Neural-network predictions for possibly hypothetical materials (not first-principles results):

With ML-r2SCAN+rVV10, we obtain for amorphous Te81Si11B8 oxide (remark: a learned potential made the glass) a mean bond length of 1.898 Å.